Estimated by a model fitted to DFT

a film of P3121 BaZnO2 (01-12) on F-43m AlAs (110) was studied in estimated r²SCAN+rVV10, where its work of separation equals 1.5 J/m^2.

a film of P63/mmc LiNbO2 (0001) on P63mc GaN (11-20) was studied in estimated r²SCAN+rVV10, where its work of separation equals 1.4 J/m^2.

a film of P63mc InN (10-10) on Pnma MoO3 (100) was studied in estimated r²SCAN+rVV10, where its work of separation equals 0.5 J/m^2.

a film of I4/mmm TiAl3 (101) on Im-3m V (110) was studied in estimated r²SCAN+rVV10, where its work of separation equals 3.8 J/m^2.

Within estimated r²SCAN+rVV10, a film of P63/mmc Cd (10-10) on Cmc21 Bi2GeO5 (100) (remark: this method failed a lab check: work of separation) is found to have a work of separation of 0.7 J/m^2.

a film of C2/m Pt3Si (10-1) on P213 ZrOS (110) was studied in estimated r²SCAN+rVV10 (remark: this method failed a lab check: work of separation), where its work of separation equals 1.6 J/m^2.

Within estimated r²SCAN+rVV10, a film of P42/mnm V8N (110) on Fmmm Cs2P3 (111) (remark: this method failed a lab check: work of separation) is found to have a work of separation of 1.1 J/m^2.

Within estimated r²SCAN+rVV10, a film of P-6m2 WN (0001) on I4/mcm Mo5Si3 (110) is found to have a work of separation of 6.1 J/m^2.

Pd (111) in contact with quartz-type GeO2 (0001) was studied in estimated r²SCAN+rVV10 (remark: this method failed a lab check: a work of adhesion's change between two substrates), where its work of separation equals 0.6 J/m^2.

Within estimated r²SCAN+rVV10, a film of F-43m ScPtSb (100) on F-43m CdTe (100) is found to have a work of separation of 1.4 J/m^2.

a film of P-3m1 PdTe2 (0001) on P63/mcm Sc5Ge3 (0001) was studied in estimated r²SCAN+rVV10, where its work of separation equals 2.3 J/m^2.

Within estimated r²SCAN+rVV10, a film of P42/ncm AuI (001) on Fdd2 Sr3As4 (110) is found to have a work of separation of 0.3 J/m^2.

a film of P63mc AlN (0001)B on 6H SiC (0001)A was studied in estimated r²SCAN+rVV10, where its work of separation equals 7.1 J/m^2.

Within estimated r²SCAN+rVV10, a film of P63/mcm Zr5Si3 (10-10) on Cmc21 Ge2ON2 (110) (remark: this method failed a lab check: work of separation) is found to have a work of separation of 3.3 J/m^2.

Within estimated r²SCAN+rVV10, a film of Im-3m Na (110) on C2/m Ni3Sn4 (001) is found to have a work of separation of 1.1 J/m^2.

Within estimated r²SCAN+rVV10, a film of Pm-3m PrHg (111) on P6422 TaSi2 (10-10) is found to have a work of separation of 2.7 J/m^2.

a film of P63/mmc Ru (10-10) on Im-3m Ta (110) was studied in estimated r²SCAN+rVV10, where its work of separation equals 6.3 J/m^2.

a film of P-3m1 Ta2C (10-10) on Pbcn V2C (010) was studied in estimated r²SCAN+rVV10, where its work of separation equals 5.9 J/m^2.

Within estimated r²SCAN+rVV10, a film of P4/nmm ZrSiS (001) on Fm-3m HoN (100) (remark: this method failed a lab check: work of separation) is found to have a work of separation of 0.8 J/m^2.

a film of P63/mmc Nb2AlC (10-10) on Pnma Pt2Ge3 (100) was studied in estimated r²SCAN+rVV10, where its work of separation equals 2.5 J/m^2.

Within estimated r²SCAN+rVV10, a film of P63/mmc Ti (0001) on I-42d SiO2 (101) (remark: this method failed a lab check: work of separation) is found to have a work of separation of 3.2 J/m^2.

Within estimated r²SCAN+rVV10, a film of P63/mmc Hf2S (0001) on P4/mmm MnIr (112) is found to have a work of separation of 4.3 J/m^2.

a film of F-43m CuBr (100) on Pnma SrHfO3 (010) was studied in estimated r²SCAN+rVV10, where its work of separation equals 0.9 J/m^2.

a film of Pnma Co2Si (001) on Pm-3m HfRu (100) was studied in estimated r²SCAN+rVV10, where its work of separation equals 4.8 J/m^2.

a film of Cmcm Pd3Te2 (010) on F-43m GaAs (110) was studied in estimated r²SCAN+rVV10 (remark: this method failed a lab check: work of separation), where its work of separation equals 1.2 J/m^2.

Within estimated r²SCAN+rVV10, a film of R-3m MoB2 (01-12) on Fdd2 Ba3P4 (010) (remark: this method failed a lab check: work of separation) is found to have a work of separation of 2.1 J/m^2.

Ag (001) in contact with Cu2O (111) was studied in estimated r²SCAN+rVV10 (remark: this method failed a lab check: a work of adhesion's change between two substrates), where its work of separation equals 1.7 J/m^2.

C2/c Li3TaO4(001) on F-43m InP(110) was studied in estimated r²SCAN+rVV10, where its work of separation equals 0.6 J/m^2.

Within estimated r²SCAN+rVV10, a film of Fm-3m Co2MnGe (100) on Fm-3m CaSe (100) (remark: this method failed a lab check: work of separation) is found to have a work of separation of 1.6 J/m^2.

a film of Fm-3m Ag (100) on R-3m Pt3Te4 (0001) was studied in estimated r²SCAN+rVV10, where its work of separation equals 1.1 J/m^2.

a film of C2/c Ta6S (001) on Pnma TiSi (110) was studied in estimated r²SCAN+rVV10, where its work of separation equals 4.2 J/m^2.

Within estimated r²SCAN+rVV10, a film of Pbam Ti9Se2 (010) on Fm-3m Ca (111) is found to have a work of separation of 1.6 J/m^2.